crystal & theory & remark & density [g/cm3] \\
\hline
amorphous Ni47Fe32B21 & ML-DFT (r2SCAN) & a learned potential made the glass & 7.94 \\